These calculated values have been blurred a little, so none is exact

wurtzite AlN in P63mc, Zr on Al's site next to interstitial N
functional: approximate HSE
E_bind for Zr_Al[+] + N_i[−] → (Zr_Al-N_i)[0] (positive if bound): 1.32 eV

corundum aluminum(III) oxide in R-3c, No. 167, phosphorus diffusing interstitially, charge state -1
functional: approximate r²SCAN
three-dimensional migration energy: 1.47 eV